{"compound": "Np4MnTe2Se", "space_group": "P2/m, No. 10", "method": "ML-r²SCAN+rVV10", "C_abs/V of a small sphere in water (700–1350 nm) [μm²/μm³]": 7.54}
{"compound": "DyMg4Sb12", "space_group": "Im-3, No. 204", "method": "ML-r2SCAN", "C_abs/V of a small sphere in water (700–1350 nm) [μm²/μm³]": 3.66}
{"compound": "SrAg2In2", "space_group": "I4/mmm, No. 139", "method": "ML-r2SCAN", "C_abs/V of a small sphere in water (700–1350 nm) [μm²/μm³]": 4.22}
{"compound": "RhIr3SbB3", "space_group": "Pmmm, No. 47", "method": "ML-r2SCAN", "C_abs/V of a small sphere in water (700–1350 nm) [μm²/μm³]": 5.27}
{"compound": "Sr2EuMoO6", "space_group": "Fm-3m, No. 225", "method": "ML-r2SCAN", "C_abs/V of a small sphere in water (700–1350 nm) [μm²/μm³]": 9.2}
{"compound": "Ca2Ir3AuGe4", "space_group": "P-4m2, No. 115", "method": "ML-r2SCAN", "C_abs/V of a small sphere in water (700–1350 nm) [μm²/μm³]": 4.44}
{"compound": "Fe3CoB2", "space_group": "Fdd2, No. 43", "method": "ML-r2SCAN", "C_abs/V of a small sphere in water (700–1350 nm) [μm²/μm³]": 4.80}
{"compound": "ZnRu2Al3", "space_group": "P4/mmm", "method": "ML-r2SCAN", "C_abs/V of a small sphere in water (700–1350 nm) [μm²/μm³]": 6.60}
{"compound": "CaMgAu2Al", "space_group": "I-4m2, No. 119", "method": "ML-r2SCAN", "C_abs/V of a small sphere in water (700–1350 nm) [μm²/μm³]": 2.96}
{"compound": "Ag2PtZn3Ge4", "space_group": "P-4m2, No. 115", "method": "ML-r2SCAN", "C_abs/V of a small sphere in water (700–1350 nm) [μm²/μm³]": 3.11}
{"compound": "PdAg2Zn", "space_group": "P4/mmm, No. 123", "method": "ML-r2SCAN", "C_abs/V of a small sphere in water (700–1350 nm) [μm²/μm³]": 3.68}
{"compound": "MgCu5Ag6", "space_group": "Cm, No. 8", "method": "ML-r2SCAN", "C_abs/V of a small sphere in water (700–1350 nm) [μm²/μm³]": 0.762}
{"compound": "U3Pd20Al6", "space_group": "Fm-3m", "method": "ML-r2SCAN", "C_abs/V of a small sphere in water (700–1350 nm) [μm²/μm³]": 4.81}
{"compound": "CaSc2GaO", "space_group": "P4/mmm, No. 123", "method": "ML-r2SCAN", "C_abs/V of a small sphere in water (700–1350 nm) [μm²/μm³]": 3.42}
{"compound": "ScZn2In2", "space_group": "I4/mmm, No. 139", "method": "ML-r2SCAN", "C_abs/V of a small sphere in water (700–1350 nm) [μm²/μm³]": 3.79}
{"compound": "V5Mn6Ga", "space_group": "Immm", "method": "ML-r2SCAN", "C_abs/V of a small sphere in water (700–1350 nm) [μm²/μm³]": 5.21}